Q: What does ML-RPBE give for the monoclinic AgPu4O12 (001) surface [C2/m]?
A: The adsorption energy of O by RPBE is 3.53 eV.

Task: estimate the ML-r2SCAN result for hexagonal Mo2Os3Au5 [P63/m].
Answer: shear modulus 64 GPa